A fitted model's guesses for real and hypothetical materials (not simulated directly).

Task: estimate the ML-DFT (r2SCAN) result for Al₂Cu₄Ni₂₂B₆Au (#1).
Answer: estimated E_g 0.00 eV

Q: What does ML-r²SCAN with HSE06's shift give for a-Ag₇Ga₈S₁₄Se₇₁ (remark: a learned potential made the glass; this method failed a lab check)?
A: The estimated Tauc bandgap E_g is 1.07 eV.

Q: What does ML-DFT (r2SCAN) give for the (01-12) surface plane of Dy₃Ir₂Co₇ (#166)?
A: The surface energy is 1.91 J/m².

Q: What does an ML model of a dielectric-dependent hybrid with spin–orbit coupling give for β-In0.5Ga1.5O3/β-Ga2O3 on β-Ga2O3(001) (remark: this method failed a lab check)?
A: The valence band offset E_v(β-In₀.₅Ga₁.₅O₃) − E_v(β-Ga₂O₃) is 0.11 eV.